| Crystal | Functional | Remark | Elastic modulus (E) [GPa] |
|---|---|---|---|
| a-Nb0.09Sb0.31Se0.6 | ML-r²SCAN+rVV10 | a learned potential made the glass | 21.9 |
| amorphous hafnium aluminum zirconium oxynitride (Al/(Hf+Al+Zr) = 0.36, Zr/(Hf+Al+Zr) = 0.18, N/(N+O) = 0.33) | ML-r²SCAN+rVV10 | a learned potential made the glass | 161 |
| a-In0.1As0.46Se0.44 | ML-r²SCAN+rVV10 | a learned potential made the glass | 21.9 |
| amorphous W0.56Ni0.44 alloy | ML-DFT (r2SCAN) | a learned potential made the glass; the modulus is about 15% above a fully relaxed glass's | 193 |
| a-Ta0.58La0.28Ti0.14O2.15 | ML-r²SCAN+rVV10 | a learned potential made the glass | 90 |
| amorphous boron-carbon-nitrogen-hydrogen (53 at.% B, 15 at.% C, 11 at.% N and 21 at.% H, ρ = 2.634 g/cm³) | ML-r²SCAN+rVV10 | a learned potential made the glass | 424 |
| a-Ga0.41La0.25In0.2Sn0.14O1.57 | ML-r²SCAN+rVV10 | a learned potential made the glass | 101 |
| amorphous Fe92Hf8 oxynitride with 50% N | ML-r²SCAN+rVV10 | a learned potential made the glass | 122 |
| a-Si0.43La0.31B0.26O1.71 | ML-r²SCAN+rVV10 | a learned potential made the glass | 64 |
| a-Ge0.35As0.05Te0.32Se0.28 | ML-r²SCAN+rVV10 | a learned potential made the glass | 21.7 |
| a-Sn₀.₅₈In₀.₂₆Ge₀.₁₆Ox | ML-r²SCAN+rVV10 | a learned potential made the glass | 114 |
| a-Ge0.91Si0.09 | ML-r²SCAN+rVV10 | a learned potential made the glass | 82 |
| a-Hf0.47Si0.27W0.26O2.26 | ML-r²SCAN+rVV10 | a learned potential made the glass | 70 |
| amorphous Ta56Sr18Zr16La10 oxide | ML-r²SCAN+rVV10 | a learned potential made the glass | 87 |
| a-Zr0.59Si0.08B0.28P0.05 | ML-DFT (r2SCAN) | a learned potential made the glass; the modulus is about 15% above a fully relaxed glass's | 136 |
| amorphous Sb29La10Te33Se28 | ML-r²SCAN+rVV10 | a learned potential made the glass | 23.6 |
| amorphous Co–Sc alloy (90 at.% Co and 10 at.% Sc) | ML-DFT (r2SCAN) | a learned potential made the glass; the modulus is about 15% above a fully relaxed glass's | 140 |
| a-Ti0.43Pb0.21Nb0.2Si0.16O1.89 | ML-r²SCAN+rVV10 | a learned potential made the glass | 70 |
| a-Co0.16Si0.78O0.06 (ρ = 2.383 g/cm³) | ML-r²SCAN+rVV10 | a learned potential made the glass | 126 |
| amorphous hafnium strontium lanthanum oxynitride (Sr/(Hf+Sr+La) = 0.39, La/(Hf+Sr+La) = 0.15, N/(N+O) = 0.45) | ML-r²SCAN+rVV10 | a learned potential made the glass | 82 |
| a-Al0.18Se0.82 | ML-r²SCAN+rVV10 | a learned potential made the glass | 16.6 |
| amorphous Hf88Li12 oxynitride with 27% N | ML-r²SCAN+rVV10 | a learned potential made the glass | 153 |
| amorphous silicon boron barium phosphorus oxynitride (B/(Si+B+Ba+P) = 0.21, Ba/(Si+B+Ba+P) = 0.2, P/(Si+B+Ba+P) = 0.08, N/(N+O) = 0.39) | ML-r²SCAN+rVV10 | a learned potential made the glass | 73 |
| a-Si0.57Zn0.21Y0.13Na0.09O1.59 | ML-r²SCAN+rVV10 | a learned potential made the glass | 71 |